Estimates for ideal, clean interfaces

P-3m1 Ta2C(01-11) on Pm-3m SrMg(110) was studied in ML-predicted r2SCAN+rVV10, where its ideal work of separation (W_sep) equals 1.91 J/m².
Within ML-predicted r2SCAN+rVV10, Ti(0001) bonded to Mo-terminated A15-structured Mo3Si(001) (remark: this method has passed no lab check, and failed one on pairs that react) is found to have a separation work of 4.75 J/m².
Within ML-predicted r2SCAN+rVV10, P4/mmm TiAl(101) on Fm-3m Au(100) is found to have an ideal work of separation (W_sep) of 3.58 J/m².
Within ML-predicted r2SCAN+rVV10, VNi3(001) (I4/mmm) deposited on CdSiAs2(110) (I-42d) (remark: this method failed a lab check: work of separation) is found to have an ideal work of separation (W_sep) of 2.88 J/m².
Within ML-predicted r2SCAN+rVV10, Y2BiO2(101) (I4/mmm) deposited on NaErS2(0001) (R-3m) (remark: this method failed a lab check: work of separation) is found to have an ideal work of separation (W_sep) of 1.24 J/m².
AgGaSe2(101) (I-42d) deposited on Th2N2Te(103) (I4/mmm) was studied in ML-predicted r2SCAN+rVV10, where its ideal work of separation (W_sep) equals 0.65 J/m².
PdCoO2(0001) (R-3m) deposited on SeO2(100) (P42/mbc) was studied in ML-predicted r2SCAN+rVV10 (remark: this method failed a lab check: work of separation), where its ideal work of separation (W_sep) equals 1.76 J/m².
Within ML-predicted r2SCAN+rVV10, PtAl(111) (P213) deposited on CuAl(001) (C2/m) is found to have an ideal work of separation (W_sep) of 3.52 J/m².